Estimates, from a fitted model

Columns: ML-estimated band gap energy [eV]; ML-estimated volume per atom [Å³]; ML-estimated electronic dielectric constant; ML-estimated bulk modulus [GPa]; ML-estimated total thermal conductivity [W/m·K]
Ag0.65Ga0.5185Lu0.0915Ge0.38S2 | 2.7, 21.9, 5.7, 44.8, 0.59
Sn5Se8 | 0.77, 26.2, 11.4, 33.1, 1.33
BN0.98C0.02 | 6.0, 6.89, 4.15, 295, 239
Ce0.73Zr0.27O2 | 3.1, 13.00, 5.5, 197, 6.5
PtSeO | 1.0, 16.14, 13.3, 71, 9.5
K0.01Rb0.99ReSO3 (space group P21/c) | 3.0, 20.8, 3.23, 19.1, 1.90
CdS0.5Te0.5 | 1.7, 28.8, 6.3, 52, 2.93
In0.95Fe0.05Ag1.75Sb5.75Se11 | 0.9, 26.2, 14.7, 34.6, 0.56
Al2GeSe | 1.8, 23.5, 8.8, 63, 11.4
AgBSe2 | 2.8, 19.10, 7.1, 69, 1.03
In0.6Ga0.4P | 1.8, 23.2, 9.2, 76, 14.1
ZrS0.6Se1.4 | 1.2, 24.4, 9.3, 37.0, 5.3
Zn0.76Be0.24Te | 2.6, 26.6, 7.3, 54, 6.8
Yb4GaAgO8 | 3.7, 12.95, 4.06, 150, 2.80
Cs3Sb1.3Bi0.7Cl9 | 2.8, 33.4, 3.66, 14.7, 0.317
K4Ba(SiSe3)2 | 3.0, 30.6, 4.24, 21.6, 0.76
Co4FeO5 | 2.7, 9.86, 5.3, 171, 6.2
NaInBr0.15I3.85O12 | 4.2, 15.51, 3.81, 29.9, 1.08
NiBi2S4 | 0.62, 22.0, 12.5, 41.5, 1.09
Na2MnO3 | 1.9, 10.99, 4.09, 88, 3.11
Ti0.96Ta0.04O2 | 3.3, 10.78, 6.1, 203, 5.8
In0.34Ga1.66HgSe4 | 1.9, 25.7, 7.4, 39.4, 1.07
CaMg1.85Zn0.15N2 (space group P-3m1) | 3.2, 13.26, 4.92, 105, 5.8
Al0.03Pb0.97Te | 0.36, 33.2, 30.7, 40.3, 1.81
CuSbPbSe2S | 1.0, 24.6, 12.3, 34.2, 0.52
SiRuRe | 0.48, 13.24, 19.6, 280, 14.7
Cs2SnI0.2Cl5.8 | 4.1, 31.4, 2.78, 10.3, 0.69
Rb3PrBr6 (space group Fm-3m) | 5.0, 40.9, 2.67, 13.2, 0.63
Hg0.8S0.2O | 2.3, 17.40, 4.87, 54, 1.41
Al2Se2.1Te0.9 | 2.8, 27.9, 5.3, 28.7, 2.16
YCoTeO | 0.8, 18.36, 9.2, 72, 3.33
Hg2GeS4 | 2.2, 23.2, 6.8, 42.4, 0.83